1. amorphous Si0.33B0.31La0.23Al0.13O1.25N0.27: ML-r2SCAN+rVV10 (remark: a learned potential made the glass) Young's modulus 79 GPa
2. amorphous Fe84W16: ML-r²SCAN (remark: a learned potential made the glass; the modulus is about 15% above a fully relaxed glass's) Young's modulus 160 GPa
3. amorphous Hf0.79Al0.21O1.07N0.55: ML-r2SCAN+rVV10 (remark: a learned potential made the glass) Young's modulus 165 GPa
4. amorphous Mo40Ir31N23B6: ML-r²SCAN (remark: a learned potential made the glass; the modulus is about 15% above a fully relaxed glass's) Young's modulus 195 GPa
5. amorphous Nb89B7La4: ML-r²SCAN (remark: a learned potential made the glass; the modulus is about 15% above a fully relaxed glass's) Young's modulus 97 GPa
6. amorphous Sb28Ag20As20Se32: ML-r2SCAN+rVV10 (remark: a learned potential made the glass) Young's modulus 32.3 GPa
7. amorphous Ta2O5-ZnO-GeO2 (25.8 mol% ZnO and 12.9 mol% GeO2, balance Ta2O5): ML-r2SCAN+rVV10 (remark: a learned potential made the glass) Young's modulus 92 GPa
8. amorphous Al0.88B0.12O1.5: ML-r2SCAN+rVV10 (remark: a learned potential made the glass) Young's modulus 153 GPa